compound, symmetry, theory, remark, result
amorphous SiO2 with an AuPb overlayer, -, ML-r2SCAN, a learned potential made the glass, W_sep (unrelaxed) 0.1 J m-2
CdSe2, Pa-3, ML-r2SCAN, without LO-TO splitting, highest-frequency Γ mode without LO–TO splitting 265 cm⁻¹
PtTe2 (0001)/Ge4As2Te7 (0001) Schottky contact, -, ML-r2SCAN+rVV10 with HSE06 band edges, this method failed a lab check, Schottky barrier to the conduction band 0.1 eV
Ni14GaCu, Amm2, ML-HSE06, -, estimated bandgap 0.0 eV
C4H12N2O13Si6, C2/c, ML-r2SCAN+rVV10, -, effective mass of a hole (m*h) 17 m₀
"TiN/Si (001) metal-semiconductor junction, with interfacial Cl", -, ML-r2SCAN with HSE06 band edges, this method failed a lab check, Schottky barrier to the conduction band 0.6 eV
Sn (100) on a MgF2 (110) substrate, -, ML-r2SCAN+rVV10 with HSE06 band edges, -, Schottky barrier to the conduction band 2.6 eV
a-Si0.44Mg0.42La0.14O0.954N0.371, -, ML-r2SCAN, a learned potential made the glass, estimated E_gap (incl. tail states) 3.2 eV